Surrogate-model predictions

crystal & space group & system & method & result \\
\hline
Si & - & Co_int with charge -1, diamond-cubic & estimated HSE06 & migration energy 0.33 eV \\
SiC & F-43m & Cl migration by the vacancy mechanism, 3C, on C's site, paired with a vacancy of C, charge +1 & estimated HSE06 & diffusion barrier 4.35 eV \\
AlN & P63mc & +3 state of interstitially diffusing P, wurtzite & ML-estimated r2SCAN & kinetic barrier to long-range diffusion 1.46 eV \\
Ga2O3 & - & 0 state of the interstitial Co atom, β-phase & ML-predicted HSE06 & migration barrier 0.06 eV \\
GaAs & F-43m & Fe hopping via vacancies, zinc-blende, on Ga's site, paired with a vacancy of Ga, charge -5 & ML-predicted r2SCAN & migration barrier 1.9 eV \\
zinc-blende BAs & - & Zr substituting B and migrating via a B vacancy, q = -2 & ML-predicted r2SCAN & migration enthalpy 3.69 eV \\
SnO2 & - & +1 state of Mo atom at an interstitial site, rutile & surrogate r2SCAN & kinetic barrier to long-range diffusion 1.06 eV \\
fcc Au & - & Cu_Au with a neighbouring V_Au & estimated r2SCAN & rate-limiting migration barrier 0.52 eV \\
ZnSe & F-43m & migration of interstitial Bi, zinc-blende, charge +1 & ML-estimated HSE06 & diffusion barrier 0.85 eV \\
CaF2 & - & +1 state of the interstitial Hf atom, fluorite-type & ML-r2SCAN & migration barrier 1.95 eV \\
ZnS & F-43m & Mo migration by the vacancy mechanism, zinc-blende, on Zn's site, paired with a vacancy of Zn, charge +2 & ML-predicted HSE06 & hopping barrier for long-range diffusion 1.94 eV \\
YF3 & Pnma & Co migration by the interstitial mechanism, orthorhombic, charge +1 & ML-HSE06 & kinetic barrier to long-range diffusion 1.21 eV \\
BeO & P63mc & -2 state of Hf_Be–V_Be pair, wurtzite & ML-HSE06 & migration barrier 2.46 eV \\
HfZrO4 & Pc & diffusing Lu interstitials in the +1 charge state, ordered ferroelectric & surrogate r2SCAN & migration barrier 1.9 eV \\
yttrium oxide Y$_{2}$O$_{3}$ & Ia$\bar{3}$, #206 & interstitial vanadium diffusion, bixbyite, net charge +5 & surrogate r2SCAN & migration barrier 2.06 eV \\
Ge & - & P on interstitial sites in charge state +1, diamond-cubic & ML-r2SCAN & energy barrier for diffusion (excluding formation) 0.47 eV \\
InP & - & diffusing N interstitials carrying total charge -1, zinc-blende & surrogate r2SCAN & diffusion barrier 1.56 eV \\
rutile germanium oxide & - & migration of the vanadium interstitial, charge state +2 & ML-HSE06 & migration barrier 1.33 eV \\
Cu & - & substitutional Br on the Cu sublattice diffusing with a Cu vacancy, fcc & ML-r2SCAN & energy barrier for diffusion (excluding formation) 0.84 eV \\
MgO & Fm-3m & substitutional P on the Mg sublattice diffusing with a Mg vacancy in the -1 charge state, rock-salt & surrogate r2SCAN & migration energy 2.43 eV \\
In2O3 & Ia-3 & migration of interstitial C, bixbyite, charge -2 & ML-estimated r2SCAN & energy barrier for diffusion (excluding formation) 1.85 eV \\
ZnTe & F-43m & 0 state of vacancy-mediated Ti_Zn (V_Zn partner), zinc-blende & estimated HSE06 & kinetic barrier to long-range diffusion 1.45 eV \\
rhombohedral YOF & - & -4 state of vacancy-mediated Cd_Y (V_Y partner) & surrogate r2SCAN & migration enthalpy 2.71 eV \\
Sc2O3 & Ia-3 & Fe(i) with charge +2, bixbyite & ML-estimated r2SCAN & migration barrier 1.31 eV \\
ZrSiO4 & I41/amd & I_int, q = +3, zircon-type & surrogate r2SCAN & hopping barrier for long-range diffusion 1.14 eV \\
hafnon, HfSiO4 & - & 0 state of mobile interstitial C & ML-estimated r2SCAN & energy barrier for diffusion (excluding formation) 1.7 eV \\
SiGe, ordered as zinc blende (the real alloy is random) & - & interstitially diffusing Ru carrying total charge +1 & ML-estimated HSE06 & migration barrier 0.97 eV \\
TiO2 & P42/mnm & migration of interstitial fluorine, rutile, charge +1 & ML-estimated HSE06 & long-range migration barrier 1.93 eV \\
GaP & F-43m & C migration by the interstitial mechanism, zinc-blende, charge -2 & estimated r2SCAN & hopping barrier for long-range diffusion 1.14 eV \\
θ-Al2O3 & - & Se_O-V_O pair carrying total charge +2 & ML-HSE06 & rate-limiting migration barrier 2.68 eV \\
C & Fd-3m & Nb migration by the interstitial mechanism, diamond-cubic, charge 0 & ML-r2SCAN & migration barrier 3.1 eV \\
ZnO & P63mc & interstitial As, q = -1, wurtzite & estimated r2SCAN & energy barrier for diffusion (excluding formation) 1.04 eV \\